Estimated by a model fitted to DFT

According to ML-r2SCAN+rVV10, Zn(0001) bonded to Ti-terminated Ti₃AlC₂(0001) (remark: this method has passed no lab check, and failed one on pairs that react) has a work of separation of 3.4 J/m².
According to ML-r2SCAN+rVV10, Im-3m Li(110) on Pm-3m ZrRu(100) has a work of separation of 2.6 J/m².
According to ML-r2SCAN+rVV10, P42/mnm CoGa3(111) on Fm-3m LaMg3(111) has a work of separation of 2.7 J/m².
According to ML-r2SCAN+rVV10, MgCu₂(100)/NaTlO₂(101̄4) (remark: this method failed a lab check: work of separation) has a work of separation of 1.9 J/m².
According to ML-r2SCAN+rVV10, Co₂FeAl(110)/MoC(101̄0) has a work of separation of 4.9 J/m².
According to ML-r2SCAN+rVV10, P63/mmc Ti2GaN(0001) on Pbca ZnSb(010) (remark: this method failed a lab check: work of separation) has a work of separation of 2.9 J/m².
At the ML-r2SCAN+rVV10 level, YB₁₂(110)/Nb₅Te₄(100) shows a work of separation of 1.2 J/m².
At the ML-r2SCAN+rVV10 level, Au(111)/MgTiO₃(0001) (remark: this method failed a lab check: work of separation) shows a work of separation of 0.8 J/m².
According to ML-r2SCAN+rVV10, LaCu₂(0001)/RbPrSe₂(0001) (remark: this method failed a lab check: work of separation) has a work of separation of 0.7 J/m².
At the ML-r2SCAN+rVV10 level, ZrNi₃(0001)/ZnSiO₃(100) (remark: this method failed a lab check: work of separation) shows a work of separation of 2.4 J/m².
According to ML-r2SCAN+rVV10, ZrTe(112̄0)/ScPt(110) has a work of separation of 1.8 J/m².
According to ML-r2SCAN+rVV10, Fm-3m LiI(110) on P42/mnm MnF2(100) has a work of separation of 0.5 J/m².
According to ML-r2SCAN+rVV10, TiC(100)/Ba₂OTe(001) (remark: this method failed a lab check: work of separation) has a work of separation of 0.5 J/m².
At the ML-r2SCAN+rVV10 level, Pt₂Ge(101̄1)/BaSe(100) (remark: this method failed a lab check: work of separation) shows a work of separation of 1.2 J/m².
According to ML-r2SCAN+rVV10, ScTe(101̄0)/ZnSe(111)A (remark: this method failed a lab check: work of separation) has a work of separation of 0.6 J/m².
At the ML-r2SCAN+rVV10 level, hexagonal Co(0001)/Nb₅Si₃(101) shows a work of separation of 4 J/m².